Machine-learning estimates, not calculations

According to surrogate HSE06, the Cl-on-C substitution and interstitial Ni side by side in 4H-SiC has a binding energy in the neutral charge state of 1.09 eV. At the ML-HSE06 level, a nearest-neighbor pair of Se at a N site and As replacing a N atom in wurtzite GaN (P63mc) shows a binding energy of the neutral pair of 0 eV. According to ML-predicted HSE06, interstitial K next to an O interstitial in monoclinic HfO2 has a binding energy (positive if they attract) (K_i(+1) + O_i(0) → K_i–O_i(+1)) of 0.29 eV.